Estimated by a model fitted to DFT

surrogate r2SCAN+rVV10 predicts that a SiC₂N₄(111)/RbO(011) stack has an ideal work of separation (W_sep) of 0.89 J m⁻².
surrogate r2SCAN+rVV10 predicts that an IrGe₄(0001)/NiSi(011) stack has an ideal work of separation (W_sep) of 2.94 J m⁻².
surrogate r2SCAN+rVV10 predicts that a ScPd₃(111)/Co₂FeAl(100) stack has an ideal work of separation (W_sep) of 3.45 J m⁻².
surrogate r2SCAN+rVV10 gives an YB₆(111)/MoC(10-11) stack an ideal work of separation (W_sep) of 3.04 J m⁻².
surrogate r2SCAN+rVV10 predicts that an Y₅Si₃(0001)/RuGa₂(010) stack (remark: this method failed a lab check: work of separation) has an ideal work of separation (W_sep) of 3.25 J m⁻².
surrogate r2SCAN+rVV10 predicts that a FePt(101)/SrF₂(111) stack (remark: this method failed a lab check: work of separation) has an ideal work of separation (W_sep) of 0.51 J m⁻².
surrogate r2SCAN+rVV10 predicts that a Mg(0001)/V₃B₂(100) stack has an ideal work of separation (W_sep) of 3.04 J m⁻².
surrogate r2SCAN+rVV10 predicts that Fm-3m NbC(100) on R-3m RbSmSe2(10-14) (remark: this method failed a lab check: work of separation) has an ideal work of separation (W_sep) of 0.74 J m⁻².